Task: estimate the ML-DFT-r2SCAN result for a dilute Sn solute in Zr in P6/mmm.
Answer: solution enthalpy referenced to the pure solute element -1.2 eV

Q: What does ML-DFT-HSE06 give for a Ba2BiO3F(113) slab in P4/nmm, tetragonal (from the bulk band edges)?
A: The valence band maximum below the vacuum level is 3.2 eV.

Task: estimate the ML-r²SCAN with HSE06 band edges result for interstitial H in Cu3VS4 in P-43m, cubic (remark: further charges may be stable).
Answer: acceptor ionization energy (−/0) 1.7 eV

Task: estimate the ML-DFT-r2SCAN result for Lu4ZrTaZn5 in P21/m.
Answer: shear modulus 45 GPa

Task: estimate the ML-r²SCAN+rVV10 result for Sn(NO3)2 in P-3m1, trigonal.
Answer: formation energy -0.6 eV atom⁻¹

Q: What does ML-r²SCAN+rVV10 with HSE06 band edges give for BeSiN2(010) deposited on SiC2N4(111)?
A: The valence band discontinuity ΔEv (positive if higher in BeSiN2) is 0.0 eV.

Q: What does ML-r²SCAN+rVV10 on a learned potential's paths give for diffusion of interstitial Mg in CdMgSe2 in R3m, rhombohedral (ion charge: 2, path: the easiest)?
A: The diffusion energy barrier is 0.8 eV.

Task: estimate the ML-DFT-r2SCAN result for a crystalline W3HfC4/a-Al2O3 gate stack (remark: a learned potential made the glass; this method failed a lab check).
Answer: EWF 4.0 eV

Q: What does ML-DFT-r2SCAN give for Li2Cd2NiSn2 in Immm (remark: without LO-TO splitting)?
A: The highest phonon wavenumber at q = 0 (without LO–TO splitting) is 327 1/cm.

Task: estimate the ML-DFT-HSE06 result for Zn4TeSe3 in R3m, rhombohedral.
Answer: predicted electronic band gap 1.4 eV

Q: What does ML-r²SCAN+rVV10 with HSE06 band edges give for interstitial H in CdZnSe2 in Pmn21, orthorhombic (growth conditions giving the lowest defect formation energy) (remark: further charges may be stable)?
A: The defect formation energy at mid-gap is 1.7 eV.

Q: What does ML-r²SCAN+rVV10 give for Zr2Ge4Te6As3 in Amm2, orthorhombic?
A: The formation energy is -0.4 eV atom⁻¹.

Q: What does ML-DFT-r2SCAN give for a dilute C dopant in iridium in Fm-3m, cubic?
A: The solution enthalpy referenced to the pure solute element is 2.8 eV.

Q: What does ML-DFT-HSE06 give for MnV6O15 in Cm, monoclinic?
A: The predicted electronic band gap is 0.9 eV.

Q: What does ML-DFT-HSE06 give for an O-site vacancy in YCuO2 in P63/mmc, hexagonal (remark: further charges may be stable)?
A: The (0/+) CTL above the VBM is 1.3 eV.

Q: What does ML-DFT-HSE06 give for Si at the Al position in aluminum trifluoride in R-3c, rhombohedral (remark: further charges may be stable)?
A: The (0/+) CTL above the VBM is 8.1 eV.